{"compound": "LiMgGeSi2N5", "space_group": "#4", "method": "ML-HSE06", "electronic permittivity": 4.14}